Machine-learning estimates, not calculations

tetragonal Mo5Ge3(110)/trigonal TiTe2(0001) by surrogate r²SCAN+rVV10 → separation work 1.22 J/m2
Pm-3m PrCd(100) on Fm-3m Ag(100) by surrogate r²SCAN+rVV10 → separation work 2.01 J/m2
P-62m Pd2Si(10-10) on P63/mmc Ru(0001) by surrogate r²SCAN+rVV10 → separation work 3.92 J/m2
Mg(0001) on PdSi(111) (MnP structure) by surrogate r²SCAN+rVV10 (remark: this method has passed no lab check, and failed one on pairs that react) → ideal work of separation (W_sep) 2.12 J/m2
Fm-3m GdSb(100) on Fm-3m Mg2Si(110) by surrogate r²SCAN+rVV10 (remark: this method failed a lab check: work of separation) → separation work 1.23 J/m2
hexagonal MoC(10-10)/fcc Pt(100) by surrogate r²SCAN+rVV10 → separation work 5.64 J/m2
P4/mmm TiAlN2(001) [rock salt (100)] on Fm-3m SnF3(100) by surrogate r²SCAN+rVV10 (remark: this method failed a lab check: work of separation) → separation work 1.87 J/m2
tetragonal InGaSb2(100) [zincblende (110)]/chalcopyrite AgInTe2(110) by surrogate r²SCAN+rVV10 → separation work 0.98 J/m2